{"formula": "Al", "sg": "Fm-3m", "case": "dilute Zn solute", "xc": "ML-r²SCAN", "heat of solution from its element [eV]": 0.18}
{"formula": "Ru", "sg": "P63/mmc", "case": "dilute Pd solute", "xc": "ML-r²SCAN", "heat of solution from its element [eV]": 0.72}
{"formula": "zirconium (Zr)", "sg": "P63/mmc", "case": "dilute limit of Hf doping", "xc": "ML-r²SCAN", "heat of solution from its element [eV]": 0.12}
{"formula": "nickel (Ni)", "case": "dilute limit of Al doping", "xc": "ML-r²SCAN", "heat of solution from its element [eV]": -1.50}
{"formula": "platinum (Pt)", "case": "dilute limit of In doping", "xc": "ML-r²SCAN", "heat of solution from its element [eV]": -1.69}
{"formula": "elemental antimony (Sb)", "sg": "R-3m", "case": "dilute limit of Cu doping", "xc": "ML-r²SCAN+rVV10", "heat of solution from its element [eV]": 1.14}
{"formula": "metallic rhodium (Rh)", "sg": "C2/m", "case": "dilute limit of Y doping", "xc": "ML-r²SCAN+rVV10", "heat of solution from its element [eV]": -1.05}
{"formula": "Cu", "sg": "Fm-3m", "case": "dilute Ge solute", "xc": "ML-r²SCAN", "heat of solution from its element [eV]": 0.05}
{"formula": "iridium (Ir)", "sg": "Fm-3m", "case": "dilute limit of Au doping", "xc": "ML-r²SCAN", "heat of solution from its element [eV]": 1.44}
{"formula": "Mn", "sg": "Fm-3m", "case": "dilute Sn solute", "xc": "ML-r²SCAN", "heat of solution from its element [eV]": -0.04}
{"formula": "Ag", "sg": "Fm-3m", "case": "dilute Ir solute", "xc": "ML-r²SCAN", "heat of solution from its element [eV]": 1.64}
{"formula": "indium metal (In)", "sg": "I4/mmm", "case": "dilute limit of Ni doping", "xc": "ML-r²SCAN", "heat of solution from its element [eV]": 0.95}
{"formula": "Hf", "sg": "P6/mmm", "case": "dilute Ge solute", "xc": "ML-r²SCAN", "heat of solution from its element [eV]": -0.61}
{"formula": "C", "sg": "P63/mmc", "case": "dilute Cu solute", "xc": "ML-r²SCAN+rVV10", "heat of solution from its element [eV]": 6.87}
{"formula": "elemental terbium (Tb)", "sg": "P63/mmc", "case": "dilute limit of Sc doping", "xc": "ML-r²SCAN", "heat of solution from its element [eV]": 0.18}
{"formula": "elemental tin (Sn)", "sg": "I41/amd", "case": "dilute limit of Sb doping", "xc": "ML-r²SCAN", "heat of solution from its element [eV]": 0.15}
{"formula": "Co", "sg": "Fm-3m", "case": "dilute Hf solute", "xc": "ML-r²SCAN", "heat of solution from its element [eV]": -0.18}